These calculated values have been blurred a little, so none is exact

| Formula | Case | Method | Rate-limiting migration barrier (within the (0 0 1) plane) [eV] |
|---|---|---|---|
| WSe2 | mobile interstitial Mo carrying total charge +1, bulk 2H, unpaired electrons: 5 | approximate r2SCAN | 0.41 |